Estimates, from a fitted model

Columns: ML-estimated thermal conductivity [W/m·K]; ML-estimated isotropic shear modulus [GPa]; ML-estimated volume per atom [Å³]
Li0.12Ag0.88InS2 1.03 17 22.7
Y2NbZrO7 1.28 90 12.74
LiY0.6Lu0.4F4 4.26 36 11.81
HoSb3 15.1 26 26.8
KZrSb 4.99 20 30.4
Gd4Ti3O12 2.05 90 11.92
Nb3Se5 2.25 41 20.2
Tm2InP3 2.69 44 22.4
TmPdAs (F-43m) 2.50 48 19.19
CrSnSe 3.74 29 20.8
B9H6ClO 3.65 12 10.53
Sn3SI12Br4 0.442 5.1 42.0
Pb6Br7 1.18 8 32.9
IF 1.21 7.2 25.2
La2CaIrO6 2.68 51 13.51
YNb2NO5 2.65 79 11.99
EuBr3 1.14 11 30.1
Na9CeTe6 1.08 12 31.5
LiAl0.07Zn0.93 45.4 24 15.18
Pb0.98Ca0.02O 2.39 16 19.67
CeMnBi 2.11 28 26.3
Sm2Cr5Fe3O15 4.40 100 10.40
K3Ga3Se4S2 1.40 13 27.0
NiMn2S3 2.41 38 16.76
Cu0.88Ag0.1Al0.25In0.75Te2 1.83 20 29.2
Al0.8B0.2N 12.6 140 9.71
CdC 18.8 38 15.39
AgZnScTe3 0.80 19 26.9
AgBiO2 1.75 20 17.52
Yb2Sm2Y2Si6O21 3.70 64 12.88
Hf2SnGe 11.9 55 20.1
LaMnAl3Te2O5 2.00 30 18.85